Surrogate-model predictions

Q: What does ML-HSE06 give for the first-neighbour pair formed by the Zn-on-C substitution and substitutional Ge on the Si site in β-SiC (remark: shallow levels aren't counted)?
A: The ε(+2/+1) above the valence band maximum is 0.09 eV.

Q: What does estimated HSE06 give for the Li_Ga-V_Ga pair in β-Ga2O3 (C2/m) (remark: shallow levels aren't counted)?
A: The thermodynamic 0/-1 level above the valence band is 1.77 eV.

Task: estimate the ML-estimated r2SCAN result for interstitially diffusing S [0] in Al2O3 (R-3c) (corundum).
Answer: migration barrier 1.52 eV

Q: What does estimated HSE06 give for interstitial Li next to interstitial O in HfO2 (Pca21)?
A: The binding energy at E_F = the conduction band's bottom is 0.36 eV.

Task: estimate the surrogate HSE06 result for a complex of the Fe interstitial and the Mg-on-Zr substitution at nearest-neighbour separation in Hf0.5Zr0.5O2 in hafnia's polar orthorhombic form, with Hf and Zr in alternate (001) planes (remark: shallow levels aren't counted).
Answer: transition level above valence band (-2/-4) 5.54 eV

Q: What does ML-HSE06 give for a Na atom at an interstitial site beside a K atom at an interstitial site in low quartz (SiO2)?
A: The neutral complex dissociation energy is 3.65 eV.

Q: What does ML-estimated HSE06 give for the first-neighbour pair formed by Nb occupying one Sn site and an extra Cu atom between lattice sites in rutile SnO2 (P42/mnm) (remark: shallow levels aren't counted)?
A: The +3/+2 thermodynamic level (from VBM) is 1.11 eV.

Task: estimate the estimated HSE06 result for interstitial Ni next to interstitial Si in diamond cubic Si (Fd-3m) (remark: shallow levels aren't counted).
Answer: +2/0 level, VBM-referenced 0.49 eV

Q: What does estimated HSE06 give for Mo on Al's site next to interstitial N in rhombohedral LaAlO3?
A: The complex binding energy for total charge +2 is 1.01 eV.

Q: What does ML-predicted HSE06 give for one F atom in an interstitial position as a nearest neighbour of Zr substituting for Ga in wurtzite GaN (P63mc) (remark: shallow levels aren't counted)?
A: The +1/0 level relative to the VBM is 0.24 eV.

Task: estimate the estimated HSE06 result for Ge at a site normally held by O next to C occupying one O site in rutile GeO2 (P42/mnm).
Answer: energy released by the reaction C_O(-1) + Ge_O(-1) → C_O–Ge_O(-2) 1.56 eV

Task: estimate the surrogate HSE06 result for N atom at an interstitial site [0] in zinc-blende CdTe.
Answer: long-range migration barrier 0.93 eV